Ba2CaBi2 (Cmc21) / ML-r²SCAN and r²SCAN+rVV10 / electronic contribution to the dielectric constant 8.4